Crystal, Functional, Remark, Result
"a-S-Se-As (13 at.% Se and 9 at.% As, balance S)", ML-HSE, a learned potential made the glass, predicted E_gap (excl. tail states) 2.95 eV
amorphous silicon lanthanum oxide (Si0.84La0.16O1.92), ML-HSE, a learned potential made the glass, predicted Eg (with band tails) 5.88 eV
"a-Se-Si-Ge-Te (29 at.% Si, 23 at.% Ge and 6 at.% Te, balance Se)", ML-HSE, a learned potential made the glass, predicted E_gap (excl. tail states) 1.97 eV
"a-LaSiTaON (19.3 at.% La, 13.4 at.% Si, 6.7 at.% Ta, 37 at.% O and 23.6 at.% N)", ML-r²SCAN, a learned potential made the glass, predicted Eg (with band tails) 2.94 eV
amorphous Si84Al8Y8 oxide, ML-r²SCAN, a learned potential made the glass, predicted Eg (with band tails) 4.94 eV
"a-As-Sb (16 at.% Sb, balance As)", ML-HSE, a learned potential made the glass, predicted E_gap (excl. tail states) 1.51 eV
"a-Se-As (17 at.% As, balance Se)", ML-r2SCAN+D3, a learned potential made the glass, predicted E_gap (excl. tail states) 1.61 eV
"a-Se-Ge-Te-Ga (19 at.% Ge, 15 at.% Te and 14 at.% Ga, balance Se)", ML-r2SCAN+D3, a learned potential made the glass, predicted E_gap (excl. tail states) 1.42 eV
"a-Se-As-Ge-Te (28 at.% As, 17 at.% Ge and 5 at.% Te, balance Se)", ML-r2SCAN+D3, a learned potential made the glass, predicted E_gap (excl. tail states) 1.58 eV
amorphous Sb24Si5S71, ML-r2SCAN+D3, a learned potential made the glass, predicted E_gap (excl. tail states) 1.64 eV
"amorphous tantalum lanthanum silicon oxide (La/(Ta+La+Si) = 0.38, Si/(Ta+La+Si) = 0.08)", ML-HSE, a learned potential made the glass, predicted Eg (with band tails) 5.02 eV
"a-Te-Ge (22 at.% Ge, balance Te)", ML-r2SCAN+D3, a learned potential made the glass, predicted E_gap (excl. tail states) 0.92 eV